The point defect Te_{Bi} in Bi1 S1 Sb1 Te2 in R3m (in the growth that favours it most) was studied in ML-r²SCAN+rVV10 with HSE06 band edges (remark: further charges may be stable), where its formation energy (E_F = E_g/2) equals 0.54 eV.
Mg2RhGe in P63/mmc was studied in ML-r2SCAN, where its bare plasma frequency ω_pl equals 5.07 eV.
Hf1 N4 Ti4 (001) in I4/m was studied in an ML model of the study of adsorption in HSE06 (starting from r²SCAN+rVV10's structures), where its C adsorption energy (HSE06) equals 0.14 eV.
Within ML-HSE06 + spin-orbit coupling, an In0.75Al0.25As0.625P0.375/InAs heterostructure on GaSb(001) (remark: this method failed a lab check) is found to have a conduction-band edge of InAs above that of In0.75Al0.25As0.625P0.375 of -0.48 eV.
the Ni2Si/ZnO(10-10) interface was studied in ML-r²SCAN with HSE06 band edges (remark: this method failed a lab check), where its n-type Schottky barrier equals -0.14 eV.
MgSc2S4 in Pnma was studied in ML-r2SCAN, where its effective mass (holes) equals 0.85 mₑ.
Ni79K18P3 metallic glass was studied in ML-r2SCAN (remark: a learned potential made the glass), where its density (d) equals 6.15 g cm⁻³.
Within ML-r2SCAN, magnesium silicon nitride (010) in Pna2_1 (from the bulk band edges) is found to have an ionization potential of 5.78 eV.
The point defect Sc_{Al} in silver aluminium oxide in R-3m was studied in ML-DD-RSH-CAM (remark: further charges may be stable), where its donor level (0/+) above E_v equals 0.34 eV.
Within ML-r2SCAN, the (001) surface of Rb2SrTi10O22 in Cm is found to have a surface formation energy of 0.71 J m-2.
Within ML-r2SCAN, Ga1 O6 Pb1 Sb1 in P-31c is found to have a ΔE_f of -1.50 eV/atom.
Within ML-r²SCAN+rVV10, a neutral Se vacancy in Y2ZnAs2Se in R-3m (Se-rich) is found to have an energy of formation of 4.78 eV.
Within ML-r²SCAN with HSE06's shift, a-TiO2-La2O3 (molar ratio 85.1:14.9) (remark: a learned potential made the glass; this method failed a lab check) is found to have a predicted Tauc gap of 4.23 eV.
Within ML-r2SCAN, Ni5S2O3 in Fm-3m (remark: without LO-TO splitting) is found to have a highest optical phonon frequency at Γ of 527 cm^-1.
Within ML-r2SCAN, Hf1 O6 Te2 Zn6 in P2_1 is found to have an α_V/3 at 300 K of 5.1 ×10⁻⁶ K⁻¹.
Within ML-r²SCAN+rVV10 with HSE06 band edges, Cr(110) (Im-3m) on a ScPdSb(100) (F-43m) substrate (remark: this method failed a lab check) is found to have an n-type Schottky barrier of 0.48 eV.
Within ML-r²SCAN+rVV10 with HSE06 band edges, Mg2NF(001) (I4_1/amd) with an InBr(010) (Cmcm) overlayer is found to have a valence-band edge of InBr above that of Mg2NF of 0.92 eV.
Within ML-r²SCAN with hybrid band edges, amorphous HfZrO4 on GaN (remark: a learned potential made the glass; this method failed a lab check) is found to have a conduction-band edge of HfZrO4 above that of GaN of 1.55 eV.
Au5 Ge1 Sn1 (001) in P4/mmm was studied in ML-r2SCAN, where its surface formation energy equals 0.60 J m-2.
Within ML-r²SCAN+rVV10 with HSE06 band edges, Sb(0001) (R-3m) on a LaAsTe(100) (Pnma) substrate (remark: this method failed a lab check) is found to have an n-type Schottky barrier of 0.41 eV.
Within ML-r²SCAN+rVV10, Ca1 Ga6 S10 in Pmna is found to have a predicted band gap of 2.75 eV.
Co1 Fe1 Pd5 Sb6 Sn4 Zr4 in R3 was studied in ML-r²SCAN+rVV10, where its ΔE_f equals -0.53 eV/atom.
Al3 Cr6 Sc2 Si10 (111) in P2_1/c was studied in ML-r2SCAN, where its surface formation energy equals 1.91 J m-2.
Within ML-r2SCAN, F9 Gd2 La1 in Pmmn is found to have a predicted band gap of 6.05 eV.